| Formula | Symmetry | Case | Theory | Result |
|---|---|---|---|---|
| Al3AsS3 | Cm, No. 8 | - | ML-r²SCAN+rVV10 | effective mass of electrons 0.4 m_0 |
| Tl2ZrAs2S6 | P-3, No. 147 | - | ML-DFT-HSE06 | predicted energy band gap 2.1 eV |
| RbSbO3 | P6322 | - | ML-DFT-r2SCAN | m_h* 6 m_0 |
| Cu3Si4 | Pnma | (010) surface | ML-DFT-r2SCAN | workfunction 4.7 eV |